Estimated by a model fitted to DFT

W5Si3(100) on top of Pa(101) by estimated r2SCAN+rVV10 => work of separation W_sep 3.96 J/m2
rutile-structured OsO2(110)–Be(0001) interface by estimated r2SCAN+rVV10 (remark: this method has passed no lab check, and failed one on pairs that react) => work of separation W_sep 3.16 J/m2
Fdd2 Y3Ge5(011) on Fm-3m Ni(100) by estimated r2SCAN+rVV10 => work of separation W_sep 3.47 J/m2
CoSi2(111) on top of Na3OCl(100) by estimated r2SCAN+rVV10 (remark: this method failed a lab check: work of separation) => work of separation W_sep 1.62 J/m2